Machine-learning estimates for real and hypothetical materials (not first-principles results)

Q: What does ML-DFT-r2SCAN give for Mn2IrCu5 in I4/mmm?
A: The K0 is 161 GPa.

Task: estimate the ML-DFT-r2SCAN result for Sc2Zn16Ga3Cu6Rh6 in P-3m1.
Answer: Drude plasma frequency 4.0 eV

Q: What does ML-r2SCAN+rVV10 give for the FeCoAs(110) surface in F-43m?
A: The electron work function is 4.6 eV.

Q: What does an ML model of a dielectric-dependent hybrid + spin-orbit coupling give for the LaScO3/La0.5Y0.5Sc0.5In0.5O3 heterojunction grown on K0.5Ag0.5Ta0.75Sb0.25O3(001) (remark: this method failed a lab check)?
A: The valence band discontinuity ΔEv (positive if higher in LaScO3) is 0.1 eV.

Q: What does ML-DFT-r2SCAN give for lithium in tantalum at 700 K?
A: The ΔG_seg at grain boundaries is -0.9 eV.

Task: estimate the ML-r2SCAN+rVV10 result for Rb2HCl in R-3m.
Answer: estimated Eg 3.9 eV

Task: estimate the ML-r2SCAN+rVV10 result for Pnma ZrGe(010) on P-3m1 MgO2H2(0001) (remark: this method failed a lab check).
Answer: work of separation per unit area 0.5 J m-2

Q: What does ML-r2SCAN+rVV10 give for La9Bi2NO16 in R-3m?
A: The formation energy per atom is -3.1 eV/atom.